Calculated results with some random noise added

| crystal | space group | system | theory | complex binding energy (> 0 is attractive) for (Al_Si–Al_Si)⁻¹ from Al_Si⁻¹ + Al_Si⁰ [eV] |
|---|---|---|---|---|
| 4H-SiC | P63mc | Al on Si's site next to Al on Si's site | approximate DFT-HSE06 | 0.16 |